Surrogate-model predictions

* tetragonal ZnSiAs₂(110) with an ε-GaSe(0001) overlayer: ML-predicted r²SCAN+rVV10 separation work 0.2 J/m²
* RuAl(110)–PbF₂(111) (fluorite type) interface: ML-predicted r²SCAN+rVV10 (remark: this method failed a lab check: a work of adhesion's change between two substrates) ideal work of separation (W_sep) 1 J/m²
* pyroxene-type BiGaO₃(100) with a hexagonal Mg(101̄0) overlayer: ML-predicted r²SCAN+rVV10 (remark: this method failed a lab check: work of separation) separation work 2.7 J/m²
* cubic AuZn(110) with a cubic ErSb(100) overlayer: ML-predicted r²SCAN+rVV10 separation work 1.4 J/m²
* C11b TaNi₂(110) with a hexagonal VB₂(101̄2) overlayer: ML-predicted r²SCAN+rVV10 separation work 4.4 J/m²
* tetragonal Mo₂N(101) with a hexagonal LiPd(0001) overlayer: ML-predicted r²SCAN+rVV10 separation work 3.8 J/m²
* rhombohedral Ni₃Se₂(101̄1) with a cubic SrMg(100) overlayer: ML-predicted r²SCAN+rVV10 separation work 2.1 J/m²
* cubic PtP₂(100) with a tetragonal Cu₂ZnGeS₄(001) overlayer: ML-predicted r²SCAN+rVV10 separation work 0.9 J/m²
* orthorhombic Al₂TiO₅(010) with a tetragonal TiGa₃(101) overlayer: ML-predicted r²SCAN+rVV10 (remark: this method failed a lab check: work of separation) separation work 1.2 J/m²
* cubic GaP(110) with a cubic MgSe₂(110) overlayer: ML-predicted r²SCAN+rVV10 separation work 0.7 J/m²
* orthorhombic PdP₂O₆(010) with a cubic GaAs(100) overlayer: ML-predicted r²SCAN+rVV10 separation work 0.7 J/m²
* cubic TiRu(111) with a C49 ZrSi₂(001) overlayer: ML-predicted r²SCAN+rVV10 separation work 4.1 J/m²
* tetragonal Cu₂ZnGeS₄(001) with a face-centered cubic Au(111) overlayer: ML-predicted r²SCAN+rVV10 (remark: this method failed a lab check: work of separation) separation work 1 J/m²
* D019 Ti₃Al(101̄0) with a body-centered cubic V(110) overlayer: ML-predicted r²SCAN+rVV10 separation work 4.5 J/m²
* bct Pa(101) with a trigonal Ti₃O(101̄0) overlayer: ML-predicted r²SCAN+rVV10 separation work 3.7 J/m²
* P63/mmc Zr2InN(10-10) on C2221 Y3TaO7(110): ML-predicted r²SCAN+rVV10 (remark: this method failed a lab check: work of separation) separation work 1.4 J/m²
* cubic SnF₃(100) with a cubic RbF(100) overlayer: ML-predicted r²SCAN+rVV10 separation work 0.2 J/m²
* Imm2 SrSi6N8(010) on Pnma Sr2Si(010): ML-predicted r²SCAN+rVV10 separation work 1.7 J/m²
* rhombohedral MgCN₂(011̄2) with a pyroxene-type BiGaO₃(100) overlayer: ML-predicted r²SCAN+rVV10 separation work 1 J/m²
* Ir(111)–Ti-terminated Ti₅Si₃(0001) (Mn5Si3 type) interface: ML-predicted r²SCAN+rVV10 (remark: this method has passed no lab check, and failed one on pairs that react) ideal work of separation (W_sep) 5 J/m²
* trigonal PtSe₂(0001) with a C49 ZrSi₂(001) overlayer: ML-predicted r²SCAN+rVV10 separation work 0.8 J/m²
* Cmcm HfGe2(010) on R-3 Y6WO12(10-11): ML-predicted r²SCAN+rVV10 (remark: this method failed a lab check: work of separation) separation work 1.5 J/m²
* orthorhombic LaYO₃(001) with a tetragonal SrHCl(001) overlayer: ML-predicted r²SCAN+rVV10 separation work 0.6 J/m²
* B2 SmRh(110) with an α-Th(111) overlayer: ML-predicted r²SCAN+rVV10 separation work 2.7 J/m²